A dilute Pt solute in Co [Im-3m] was studied in ML-DFT (r2SCAN), where its impurity solution energy relative to its pure element equals -0.01 eV.